Estimated by a model fitted to DFT

Formula & Theory & Remark & Interfacial work of separation [J m-2] \\
\hline
P6/mmm TiB2(10-12) on Fm-3m Cu(111) & surrogate r2SCAN+rVV10 & - & 3.29 \\
Pm$\bar{3}$m YPt$_{3}$(100)/Pm$\bar{3}$m ScRh$_{3}$(111) junction & surrogate r2SCAN+rVV10 & - & 4.16 \\
P4$_{2}$/mnm molybdenum dioxide (001)/Cmcm indium(I) bromide (010) junction & surrogate r2SCAN+rVV10 & this method failed a lab check: work of separation & 0.66 \\
P6$_{3}$/mcm Nb$_{5}$N$_{6}$(10$\bar{1}$0)/R$\bar{3}$m bismuth(01$\bar{1}$2) junction & surrogate r2SCAN+rVV10 & - & 1.88 \\
P$\bar{3}$m1 SrMg$_{2}$Sb$_{2}$(10$\bar{1}$1)/P6$_{3}$/mmc BaAgP(10$\bar{1}$0) junction & surrogate r2SCAN+rVV10 & - & 0.8 \\
I41/amd Zr9S2(101) on Cmcm Hf3AlN(021) & surrogate r2SCAN+rVV10 & - & 3.43 \\
P6$_{3}$/mcm Nb$_{5}$N$_{6}$(10$\bar{1}$0)/I4/mmm Ba$_{2}$ZrS$_{4}$(001) junction & surrogate r2SCAN+rVV10 & this method failed a lab check: work of separation & 1.91 \\
Fm$\bar{3}$m iridium(100)/I4/mcm Zr$_{2}$Ni(110) junction & surrogate r2SCAN+rVV10 & - & 6.03 \\
F$\bar{4}$3m gallium phosphide (111)B/R$\bar{3}$m Bi$_{2}$GeTe$_{4}$(0001) junction & surrogate r2SCAN+rVV10 & - & 0.42 \\
P21/c Pt5Se4(001) on P63mc ZnO(0001)A & surrogate r2SCAN+rVV10 & this method failed a lab check: work of separation & 0.93 \\
Fm$\bar{3}$m dirhodium phosphide (110)/Pnma lanthanum gallate (100) junction & surrogate r2SCAN+rVV10 & this method failed a lab check: work of separation & 1.36 \\
P6/mmm CoSn(10$\bar{1}$0)/Fd$\bar{3}$m YNi$_{2}$(111) junction & surrogate r2SCAN+rVV10 & - & 3.24 \\
F$\bar{4}$3m SiGe(110)/Cmc2$_{1}$ Ge$_{2}$ON$_{2}$(110) junction & surrogate r2SCAN+rVV10 & - & 1.99 \\
Fm$\bar{3}$m palladium(111)/P$\bar{3}$m1 dititanium oxide (01$\bar{1}$1) junction & surrogate r2SCAN+rVV10 & - & 4.62 \\
P2$_{1}$/c Co$_{2}$Al$_{9}$(001)/I4$_{1}$/amd NbBO$_{4}$(110) junction & surrogate r2SCAN+rVV10 & this method failed a lab check: work of separation & 1.83 \\
I4/mcm dinickel boride (101)/P6$_{3}$/mcm Hf$_{5}$Ge$_{3}$(10$\bar{1}$1) junction & surrogate r2SCAN+rVV10 & - & 4.28 \\
Cmcm scandium monogermanide (111)/I$\bar{4}$2d copper aluminum diselenide (103) junction & surrogate r2SCAN+rVV10 & this method failed a lab check: work of separation & 1.29 \\
P4/mmm TaRu(101)/Pm$\bar{3}$m YPt$_{3}$(100) junction & surrogate r2SCAN+rVV10 & - & 4.97 \\
P-3m1 SrMg2Bi2(0001) on P4/nmm PbClF(001) & surrogate r2SCAN+rVV10 & - & 0.46 \\
P4/mmm titanium aluminide (110)/F$\bar{4}$3m cadmium sulfide (110) junction & surrogate r2SCAN+rVV10 & this method failed a lab check: work of separation & 1.52 \\
Pnma CuSbS2(001) on I-42m Cu2CdSnTe4(001) & surrogate r2SCAN+rVV10 & - & 0.47 \\
In(101) on Si-ended Mo3Si(110) (A15 structure) & surrogate r2SCAN+rVV10 & this method has passed no lab check, and failed one on pairs that react & 1.52 \\
P6$_{3}$/mmc cobalt(0001)/R$\bar{3}$c nickel carbide (10$\bar{1}$4) junction & surrogate r2SCAN+rVV10 & - & 4.3 \\
Pm$\bar{3}$m YMg(100)/Pm$\bar{3}$m YPt$_{3}$(100) junction & surrogate r2SCAN+rVV10 & - & 4.72 \\
Pm$\bar{3}$m trinickel silicide (110)/P6$_{3}$/mmc CaIn$_{2}$P$_{2}$(0001) junction & surrogate r2SCAN+rVV10 & this method failed a lab check: work of separation & 3.08 \\
P$\bar{3}$m1 GST(0001)/P6$_{3}$/mmc gallium(II) sulfide (0001) junction & surrogate r2SCAN+rVV10 & - & 0.22 \\
P6$_{3}$/mmc titanium(10$\bar{1}$1)/P4/mmm CoPt(101) junction & surrogate r2SCAN+rVV10 & - & 5.07 \\
Im-3m W(110) on Cmcm Fe3Al2Si4(001) & surrogate r2SCAN+rVV10 & - & 4.38 \\
P$\bar{3}$1c Ti$_{6}$O(10$\bar{1}$0)/Immm Nb$_{3}$B$_{4}$(001) junction & surrogate r2SCAN+rVV10 & - & 4.25 \\
P42/mnm MgF2(110) on Pnma BaCeO3(001) & surrogate r2SCAN+rVV10 & - & 1.49 \\
P63/mmc Re(10-11) on I4/mcm Mo5Ge3(110) & surrogate r2SCAN+rVV10 & - & 5.22 \\
P63/mmc CuS(0001) on Fm-3m K2Te(111) & surrogate r2SCAN+rVV10 & this method failed a lab check: work of separation & 0.42 \\